Q: What does ML-r2SCAN with HSE06 band edges give for F on the O site in GeSi2O6 [C2/c, #15] (in the growth that favours it most) (remark: further charges may be stable)?
A: The ΔHf (EF = E_VBM + Eg/2) is 1.06 eV.

Q: What does ML-hybrid DFT (HSE06) give for RbGe3AsO9 [P-6c2]?
A: The predicted VBM–CBM gap is 4.64 eV.

Task: estimate the ML-DFT (r2SCAN) result for non-crystalline (SiO2)0.688(B2O3)0.125(Al2O3)0.125(TiO2)0.062 (remark: a learned potential made the glass).
Answer: static relative permittivity εr 4.53

Task: estimate the ML-r2SCAN+rVV10 result for Rb2NiPt2S4 [C2].
Answer: effective hole mass 2.78 m₀

Q: What does ML-r2SCAN with HSE06 band edges give for an O-site vacancy in Sr3Se2O9 [P63/mmc, #194] (in the growth that favours it most) (remark: further charges may be stable)?
A: The ΔHf (EF = E_VBM + Eg/2) is 0.83 eV.

Task: estimate the ML-DFT (r2SCAN) result for a neutral Pt-site vacancy in Co7Pt3 [Im-3m, #229] (Pt-rich).
Answer: formation enthalpy 1.85 eV

Task: estimate the ML-DFT (r2SCAN) result for the amorphous ZrO2/AlSr interface (remark: a learned potential made the glass).
Answer: unrelaxed interfacial separation energy per unit area 2.40 J m⁻²

Task: estimate the ML-DFT (r2SCAN) result for NiMg2H6O6 [Pbcm, #57].
Answer: electron band mass 7.3 m₀

Task: estimate the ML-HSE06 on a learned potential's paths result for Ge vacancy hopping in ZrHfGeO6 [P321, #150] (ion charge: 3, path: the easiest).
Answer: migration energy 2.44 eV

Task: estimate the ML-DFT (r2SCAN) result for UNa3S4 [Cmmm, #65].
Answer: static relative permittivity 12.2

Q: What does ML-HSE06+SOC give for In0.4375Ga0.5625As0.8125P0.1875/In0.75Al0.25As0.9375Sb0.0625 on InP(110) (remark: this method failed a lab check)?
A: The valence band offset (first layer relative to the second layer) is -0.11 eV.

Task: estimate the ML-DFT (r2SCAN) result for Mg2Ni2Sr [I4/mmm, #139].
Answer: plasma frequency ωp 4.35 eV

Task: estimate the ML-DFT (r2SCAN) result for a-Mo80Y20 (remark: a learned potential made the glass).
Answer: formation energy 0.35 eV atom⁻¹

Task: estimate the ML-HSE06+SOC result for AlAsP (P content 56.25%)/Hg0.5Zn0.1875Mg0.3125S0.1875Se0.8125 grown on InP(001) (remark: this method failed a lab check).
Answer: conduction band offset (second layer relative to the first layer) -0.66 eV

Task: estimate the ML-DFT (r2SCAN) result for Pd5Mn (100) [Cmmm, #65].
Answer: CO adsorption energy (r2SCAN) -1.92 eV

Task: estimate the ML-DFT-PBEsol result for CrLiH4 [Pmmm, #47].
Answer: electron-phonon resistivity at 300 K 21.2 μΩ·cm

Task: estimate the ML-r2SCAN+rVV10 result for SnMg3P2Se2 (211) [P1, #1].
Answer: E_vac − E_VBM 5.60 eV

Q: What does ML-DFT (r2SCAN) give for CuCeSe2 [P21/c, #14]?
A: The effective hole mass is 5.0 m₀.

Q: What does ML-r2SCAN+rVV10 give for non-crystalline Ge11Te56S33 (at.%) (remark: a learned potential made the glass)?
A: The density (d) is 4.63 g cm⁻³.

Q: What does ML-DFT (r2SCAN) give for ZnMgOTe [Cmc21, #36]?
A: The effective hole mass is 0.60 m₀.

Task: estimate the ML-r2SCAN+rVV10 result for ScTl3Se3 (001) [P21/m, #11].
Answer: E_vac − E_VBM 4.18 eV

Task: estimate the ML-DFT (r2SCAN) result for LaBe13FeIr [Fm-3c].
Answer: plasma frequency ωp 2.49 eV

Q: What does ML-r2SCAN+rVV10 give for a dilute Ge solute in Se [R-3m]?
A: The E_sol relative to the pure solute element is -0.36 eV.

Q: What does ML-r2SCAN+rVV10 give for Mg5TeSe4 [I4/m, #87]?
A: The average linear thermal expansion coefficient at 300 K is 15.9 ppm/K.